Surrogate-model predictions

## RbErO2(10-14) [R-3m] with a Sn(101) [I41/amd] overlayer
ML-r2SCAN+rVV10 results
remark: this method failed a lab check: work of separation
work of interfacial separation: 0.66 J m⁻²

## Im-3m Na(110) on Pbca HfO2(011)
ML-r2SCAN+rVV10 results
remark: this method failed a lab check: work of separation
work of interfacial separation: 1.15 J m⁻²

## BeO(11-20) [P63mc] with a NbSi2(10-10) [P6222] overlayer
ML-r2SCAN+rVV10 results
remark: this method failed a lab check: work of separation
work of interfacial separation: 0.94 J m⁻²

## I4mm BaSrTi2O6(110) [perovskite (100)] on I41/amd TiO2(112)
ML-r2SCAN+rVV10 results
work of interfacial separation: 0.91 J m⁻²

## TiRu(100) [Pm-3m] with a Ti9Se2(100) [Pbam] overlayer
ML-r2SCAN+rVV10 results
work of interfacial separation: 5.77 J m⁻²

## PrCd(111) [Pm-3m] with a Nb5N6(0001) [P63/mcm] overlayer
ML-r2SCAN+rVV10 results
work of interfacial separation: 3.24 J m⁻²

## Fm-3m InTe(111) on P4/mmm MnAl(001)
ML-r2SCAN+rVV10 results
work of interfacial separation: 1.82 J m⁻²

## P6/mmm LaZn5(0001) on Pm-3m SrHg(111)
ML-r2SCAN+rVV10 results
work of interfacial separation: 2.04 J m⁻²

## ScRh3(111) [Pm-3m] with a NbSe2(0001) [P63/mmc] overlayer
ML-r2SCAN+rVV10 results
work of interfacial separation: 2.07 J m⁻²

## CaF2(111) [Fm-3m] with a Pt(111) [Fm-3m] overlayer
ML-r2SCAN+rVV10 results
remark: this method failed a lab check: work of separation
work of interfacial separation: 0.52 J m⁻²

## ScNi2(100) [Fd-3m] with a Mo3Ga(100) [Pm-3n] overlayer
ML-r2SCAN+rVV10 results
work of interfacial separation: 5.05 J m⁻²

## Nb3S4(10-10) [P63/m] with a WB(001) [I41/amd] overlayer
ML-r2SCAN+rVV10 results
work of interfacial separation: 2.12 J m⁻²

## Bi2Te2S(0001) [R-3m] with a VB2(10-12) [P6/mmm] overlayer
ML-r2SCAN+rVV10 results
remark: this method failed a lab check: work of separation
work of interfacial separation: 1.5 J m⁻²

## BP(110) [F-43m] with a Sm(0001) [P63/mmc] overlayer
ML-r2SCAN+rVV10 results
remark: this method failed a lab check: work of separation
work of interfacial separation: 2.87 J m⁻²

## Ir3Ge7(100) [Im-3m] with a TiB(001) [Pnma] overlayer
ML-r2SCAN+rVV10 results
work of interfacial separation: 3.39 J m⁻²

## LaBO3(100) [Pnma] with an YIr2(100) [Fd-3m] overlayer
ML-r2SCAN+rVV10 results
remark: this method failed a lab check: work of separation
work of interfacial separation: 1.38 J m⁻²

## BP(110) [F-43m] with a MgF2(101) [P42/mnm] overlayer
ML-r2SCAN+rVV10 results
work of interfacial separation: 0.73 J m⁻²

## ScSe(100) [Fm-3m] with a SrHg(100) [Pm-3m] overlayer
ML-r2SCAN+rVV10 results
work of interfacial separation: 1.07 J m⁻²

## Ca2V2O7(100) [P-1] with a Li(110) [Im-3m] overlayer
ML-r2SCAN+rVV10 results
remark: this method failed a lab check: work of separation
work of interfacial separation: 1.71 J m⁻²

## SrZn2As2(0001) [P-3m1] with a CdS(0001)A [P63mc] overlayer
ML-r2SCAN+rVV10 results
work of interfacial separation: 0.74 J m⁻²

## CoSi(111) [P213] with a PdTe2(0001) [P-3m1] overlayer
ML-r2SCAN+rVV10 results
work of interfacial separation: 1.94 J m⁻²

## ScAl3C3(0001) [P63/mmc] with a ThO2(111) [Fm-3m] overlayer
ML-r2SCAN+rVV10 results
work of interfacial separation: 1.17 J m⁻²

## Rh(111) bonded to Ti-ended Ti2GaC(0001)
ML-r2SCAN+rVV10 results
remark: this method has passed no lab check, and failed one on pairs that react
work of separation (WoS): 6.03 J m⁻²

## Ta2C(0001) [P-3m1] with a FeNi3(111) [Pm-3m] overlayer
ML-r2SCAN+rVV10 results
work of interfacial separation: 5.34 J m⁻²

## P4/mmm PdHg(101) on P41212 SiO2(100)
ML-r2SCAN+rVV10 results
remark: this method failed a lab check: work of separation
work of interfacial separation: 1.42 J m⁻²

## Mg2NF(101) [I41/amd] with a Cu3Sn(021) [Pmmn] overlayer
ML-r2SCAN+rVV10 results
remark: this method failed a lab check: work of separation
work of interfacial separation: 1.1 J m⁻²

## BaMg2Bi2(0001) [P-3m1] with a Na3P(0001) [P63/mmc] overlayer
ML-r2SCAN+rVV10 results
work of interfacial separation: 1.27 J m⁻²

## YNbO4(010) [C2/c] with a CaAl4O7(110) [C2/c] overlayer
ML-r2SCAN+rVV10 results
work of interfacial separation: 1.52 J m⁻²

## GaSb(100) [F-43m] with a BaO2(001) [I4/mmm] overlayer
ML-r2SCAN+rVV10 results
work of interfacial separation: 0.53 J m⁻²

## NdZn(110) [Pm-3m] with a BaPd(010) [Cmcm] overlayer
ML-r2SCAN+rVV10 results
work of interfacial separation: 1.12 J m⁻²

## R-3m Bi(0001) on P63/mmc TlInS2(0001)
ML-r2SCAN+rVV10 results
remark: this method failed a lab check: work of separation
work of interfacial separation: 0.28 J m⁻²

## Fm-3m HfC(100) on Pm-3m YbPd(111)
ML-r2SCAN+rVV10 results
work of interfacial separation: 2.38 J m⁻²